Approximate values from a learned model for real and hypothetical materials (not simulated directly)

ML-HSE06 run on Sr3Na4O12 (space group P-1) finished: estimated electronic band gap = 3.3 eV
ML-HSE06 run on La1 Li1 Ni1 Sn1 (space group F-43m) finished: estimated electronic band gap = 0.6 eV